Estimated by a model fitted to DFT

2H-WSe2 (P63/mmc), Ca substituting for W immediately neighbouring the Ni interstitial by ML-predicted HSE06 (remark: shallow levels aren't counted) → E(0/-1) − E_VBM 0.47 eV
β-Ga2O3 (C2/m), first-neighbour pair formed by P substituting for Ga and substitutional Be on the Ga site by estimated HSE06 (remark: shallow levels aren't counted) → +2/+1 thermodynamic level (from VBM) 0.5 eV